Estimates, from a fitted model

# ML-estimated band gap [eV]; ML-estimated Debye temperature θ_D [kelvins]; ML-estimated volume per atom [Å³/atom]
Ba2CoRuO6 | 0.82, 358, 13.4
CeOF | 3.10, 381, 15.4
Mn0.25Co0.75Te0.5S0.15O0.35 | 0.81, 223, 17.7
TlGaAsS4 | 2.17, 194, 25
indium trichloride | 5.10, 166, 27
InGaCuS3.325B0.175 | 2.10, 296, 21
K2NbNaO4 | 4.80, 303, 17.3
RbBiCl3 | 2.24, 151, 32
KB0.01Y0.99SnS4 | 2.53, 219, 27
Ba2InNb0.75Ta0.25O6 | 3.68, 445, 14.2
C2/c As8Pb7S19 | 1.78, 189, 24
Zn2B2SO6 | 5.18, 452, 11.2
Cs0.96Rb0.04Ag3S2 | 1.29, 164, 24
Te0.85Se0.15 | 0.52, 151, 33
Zn0.9Mn0.1Te | 2.29, 211, 28
Fm-3m Cs2PbI6 | 1.63, 96.0, 46